This document contains no calculations or measurements, only machine-learned estimates of what each named method would give. Some random noise has been added.

Checked the ML-predicted r2SCAN+rVV10 work of adhesion (energy per area to part the interface into relaxed surfaces, leaving the impurity where the energy is lower) for the Mo (110)/SiO2 (0001) (quartz type) boundary decorated with a sheet density of 7.3e14 B atoms per cm² (remark: this method failed a lab check: a work of adhesion's change between two substrates) and got about 0.3 J/m2.
Estimated E_bind for neutral pair from neutral constituents (energy cost of separating the pair) for an interstitial N atom adjacent to an interstitial Ta atom in zincblende SiGe (long-range-ordered alloy) (ML-predicted HSE06 hybrid DFT): 2.2 eV.
The value we adopt for the ML-predicted HSE06 hybrid DFT defect-pair binding energy of the 1NN complex of C substituting for Mo with C at a site normally held by Te in 1L MoTe2 (remark: all defects neutral) is about 1.54 eV.
For a defect pair of strontium incorporated on the germanium sublattice and a boron interstitial defect in zinc-blende Si0.5Ge0.5 (F-43m, an ordered alloy), the binding energy (positive if they attract) (between neutral defects) at the ML-predicted HSE06 hybrid DFT level of theory is 3.60 eV.
System: interstitial Ag where YPb2 meets Si (100) (remark: an idealized interface); functional: ML-predicted r2SCAN meta-GGA; bulk-to-interface transfer energy (dopant energy at the best interface site minus that in the semiconductor): -2.14 eV.
Here the pairing energy (> 0 is attractive) for neutral pair from neutral constituents for the F_O–Niᵢ complex in B4 ZnO is given by ML-predicted HSE06 hybrid DFT as about 0.3 eV.
The ML-predicted HSE06 hybrid DFT value of the binding energy (positive if they attract) (between neutral defects) for the Hf–Zn complex (Hf_{C}–Zn_{i}) in cubic C (carbon) (Fd-3m) is 3.1 eV.
System: the Pt_i defect placed at the Y0.9Hf0.1O1.55-on-SiGe3 (001) interface (remark: an idealized interface; a learned potential made the glass); functional: ML-predicted r2SCAN meta-GGA; segregation energy per dopant atom: about -0.3 eV.
